Estimated by a model fitted to DFT

- gallium(III) antimonide, manganese–vacancy pair moving on the gallium sublattice, q=-3: ML-DFT-r2SCAN migration barrier 1.82 eV
- zinc-blende boron monoarsenide, hafnium interstitial migration, q=+1: ML-predicted DFT-HSE06 migration barrier 2.75 eV
- ZnTe (space group F-43m), Cr migration by the interstitial mechanism, zinc-blende, charge +1: ML-DFT-r2SCAN migration barrier 0.35 eV
- zinc monoxide, selenium interstitial migration, q=+4: estimated DFT-HSE06 migration barrier 1.59 eV
- zinc monoselenide, beryllium interstitial migration, q=+2: surrogate DFT-r2SCAN migration barrier 0.72 eV
- 4H-carborundum, nitrogen–vacancy pair moving on the silicon sublattice, q=-1: ML-DFT-HSE06 migration barrier 6.78 eV
- magnesium monoxide, manganese interstitial migration, q=+1: ML-DFT-r2SCAN migration barrier 0.38 eV
- WC-type tantalum(III) nitride, strontium–vacancy pair moving on the tantalum sublattice: surrogate DFT-r2SCAN migration barrier 4.02 eV
- zinc-blende boron nitride, chlorine–vacancy pair moving on the nitrogen sublattice, q=+1: ML-estimated DFT-HSE06 migration barrier 7.77 eV
- fluorite-type calcium difluoride, nitrogen interstitial migration, q=+3: surrogate DFT-r2SCAN migration barrier 0.92 eV
- BeO (space group P63mc), Te migration by the vacancy mechanism, wurtzite, on O's site, paired with a vacancy of O, charge 0: ML-DFT-HSE06 migration barrier 5.32 eV
- rock-salt titanium(IV) carbide, magnesium–vacancy pair moving on the titanium sublattice: surrogate DFT-r2SCAN migration barrier 4.96 eV